Machine-learning estimates, not calculations

Task: estimate the ML-predicted r2SCAN result for the 0 state of I interstitial in BeO (P63mc) (wurtzite).
Answer: activation energy for migration 0.94 eV

Q: What does ML-predicted HSE06 give for migration of interstitial Pt in LaAlO3 (R-3c) (rhombohedral, charge +2)?
A: The migration barrier is 1.99 eV.

Task: estimate the ML-estimated HSE06 result for a complex of the N interstitial and a single Li interstitial at nearest-neighbour separation in monoclinic HfO2 (P21/c) (remark: shallow levels aren't counted).
Answer: 0/-2 level, VBM-referenced 3.43 eV

Task: estimate the estimated HSE06 result for the Sn_Ga-Li_i complex in wurtzite GaN (P63mc) (remark: shallow levels aren't counted).
Answer: +2/0 thermodynamic level (from VBM) 3.04 eV